{"compound": "triclinic KMg2SClO4", "space_group": "P-1, No. 2", "method": "ML-DFT (r2SCAN)", "static relative permittivity": 6.09}
{"compound": "Hf0.8Ge0.2O2/4H-SiC gate stack", "method": "ML-r2SCAN with hybrid band edges", "remark": "a learned potential made the glass; this method failed a lab check", "CBO (Hf0.8Ge0.2O2 relative to 4H-SiC) [eV]": 0.89}
{"compound": "(111)-oriented monoclinic BaLa2Nb2WO12 surface", "space_group": "C2/c, No. 15", "method": "ML-DFT (r2SCAN)", "surface energy per unit area [J/m²]": 0.73}
{"compound": "(001)-oriented monoclinic BeGeAsSe surface", "space_group": "P21, No. 4", "method": "ML-DFT (r2SCAN)", "ionization potential [eV]": 5.29}
{"compound": "LaRu2 on Ge(001)", "method": "ML-DFT (r2SCAN)", "interface energy [J/m²]": -1.25}
{"compound": "rhombohedral TiTl3Al4O12", "space_group": "R3, No. 146", "method": "ML-DFT (r2SCAN)", "shear modulus G [GPa]": 98}
{"compound": "amorphous SiO2/HfO2 with an oxide layer of 50% Na and 50% Lu, at 10.9×10¹⁴ cations/cm²", "method": "ML-DFT (r2SCAN)", "remark": "a learned potential made the glass; this method failed a lab check; the HfO2 is largely crystalline", "threshold voltage shift [V]": -1.021}
{"compound": "trigonal Hf15ScAl2InSnO38", "space_group": "P-3m1, No. 164", "system": "substitutional potassium impurity at the aluminum site", "method": "ML-r2SCAN with HSE06 band edges", "remark": "further charges may be stable", "charge-state transition level (0/-) referenced to the VBM [eV]": 1.35}
{"compound": "β-Al1.5Sc0.5O3/β-Al0.25Ga1.75O3 on β-Ga2O3(010)", "method": "an ML model of a dielectric-dependent hybrid + spin-orbit coupling", "remark": "this method failed a lab check", "CBM of β-Al0.25Ga1.75O3 relative to β-Al1.5Sc0.5O3 [eV]": -1.57}
{"compound": "Ru(As) alloy at 400 K", "method": "ML-DFT (r2SCAN)", "Gibbs energy of GB segregation [eV]": -0.98}
{"compound": "(001)-oriented triclinic Nd16C2O23 surface", "space_group": "P1, No. 1", "system": "from the bulk band edges", "method": "ML-hybrid DFT (HSE06)", "remark": "4f levels left out", "ionization potential [eV]": 5.27}
{"compound": "(001)-oriented tetragonal HgAs2 surface", "space_group": "P41212, No. 92", "method": "ML-DFT (r2SCAN)", "ionization potential [eV]": 4.88}